Estimated by a model fitted to DFT

## diamond-cubic elemental silicon, interstitial titanium diffusion, q = +2
ML-predicted r²SCAN results
migration barrier: 1.56 eV

## SiC (space group F-43m), Mg migration by the interstitial mechanism, 3C, charge +2
ML-r²SCAN results
migration barrier: 2.55 eV

## hexagonal lanthanum sesquioxide, interstitial palladium diffusion, q = +2
estimated HSE results
migration barrier: 1.56 eV

## tetragonal tin(II) oxide, interstitial hafnium diffusion, q = +4
ML-HSE results
migration barrier: 1.35 eV

## wurtzite zinc monoxide, interstitial ruthenium diffusion, q = +2
estimated r²SCAN results
migration barrier: 1.31 eV

## zincblende zinc telluride, interstitial silicon diffusion, q = +1
surrogate r²SCAN results
migration barrier: 0.72 eV

## tetragonal zirconium(IV) oxide, interstitial nickel diffusion, q = +1
ML-predicted r²SCAN results
migration barrier: 1.77 eV

## θ-aluminum(III) oxide, interstitial cobalt diffusion, q = +3
ML-r²SCAN results
migration barrier: 0.9 eV

## GaP (space group F-43m), Zr migration by the interstitial mechanism, zinc-blende, charge 0
surrogate r²SCAN results
migration barrier: 1.7 eV

## bixbyite diindium trioxide, interstitial zinc diffusion, q = 0
ML-predicted r²SCAN results
migration barrier: 0.53 eV

## wurtzite gallium mononitride, interstitial manganese diffusion, q = +3
estimated r²SCAN results
migration barrier: 1.35 eV

## zincblende cadmium(II) telluride, interstitial platinum diffusion, q = 0
estimated r²SCAN results
migration barrier: 0.67 eV

## zircon-type ZrSiO<sub>4</sub>, interstitial tantalum diffusion, q = +5
surrogate r²SCAN results
migration barrier: 1.05 eV

## garnet Y<sub>3</sub>Al<sub>5</sub>O<sub>12</sub>, interstitial antimony diffusion, q = +5
ML-estimated r²SCAN results
migration barrier: 2.01 eV

## orthorhombic yttrium(III) fluoride, interstitial germanium diffusion, q = +2
surrogate HSE results
migration barrier: 1.33 eV

## diamond-cubic germanium, migration of the Nb<sub>Ge</sub>–Vac<sub>Ge</sub> pair, q = +1
surrogate r²SCAN results
migration barrier: 1.57 eV

## GeO2 (space group P3121), Nb migration by the interstitial mechanism, α-quartz, charge +1
estimated r²SCAN results
migration barrier: 1.61 eV

## Sc2O3 (space group Ia-3), Se migration by the vacancy mechanism, bixbyite, on O's site, paired with a vacancy of O, charge 0
ML-predicted r²SCAN results
migration barrier: 3.13 eV

## zincblende indium monophosphide, interstitial niobium diffusion, q = +5
ML-estimated r²SCAN results
migration barrier: 2.57 eV

## fluorite-type nickel disilicide, migration of the Sn<sub>Si</sub>–Vac<sub>Si</sub> pair
ML-predicted r²SCAN results
migration barrier: 1.88 eV

## polar orthorhombic hafnium(IV) oxide, interstitial lutetium diffusion, q = +1
ML-HSE results
migration barrier: 2.36 eV

## bulk 2H-tungsten(IV) sulfide, interstitial tantalum diffusion, q = 0
ML-predicted HSE results
migration barrier: 1.6 eV

## SnO2 (space group P42/mnm), Be migration by the vacancy mechanism, rutile, on Sn's site, paired with a vacancy of Sn, charge -6
ML-r²SCAN results
migration barrier: 2.02 eV

## β-trisilicon tetranitride, interstitial yttrium diffusion, q = +3
ML-predicted r²SCAN results
migration barrier: 0.34 eV